Estimates, from a fitted model

ML-estimated formation enthalpy [eV/atom]:
SrBi is -0.95
K2HF3 is -2.61
Bi<sub>0.8</sub>As<sub>0.2</sub>Sb<sub>0.15</sub> is 0.00
Ca<sub>3</sub>Tl<sub>3</sub>RhPb is -0.47
Rh3ErO9 is -1.38
Ni<sub>2</sub>Pd is -0.03
SnBrCl is -1.00
CeSm is -0.05
In<sub>0.973</sub>Se<sub>0.01</sub>Te<sub>0.99</sub> is -0.38
NiHg<sub>2</sub>Br<sub>6</sub> is -0.58
SiF<sub>2</sub> is -2.71
orthorhombic Na<sub>2</sub>As<sub>3</sub> [#69] is -0.36
P<sub>4</sub>Pd<sub>5</sub> is -0.51
HfYbF7 is -4.10
Li<sub>2</sub>Sm<sub>2</sub>Tl<sub>2</sub>O<sub>5</sub> is -2.42
Ca<sub>6</sub>GeS<sub>3</sub>O<sub>13</sub> is -2.63
Mg<sub>2</sub>Sb is -0.38
MnNb<sub>2</sub>S<sub>6</sub> is -1.09
Sc2Ni [P6222] is -0.38
Ga<sub>2</sub>F<sub>3</sub> is -2.33
Yb<sub>2</sub>Mg<sub>17</sub> is -0.07
K8MnSi3F24 is -3.25
KNdCs<sub>2</sub>Br<sub>6</sub> is -2.17
SiF<sub>5</sub> is -3.01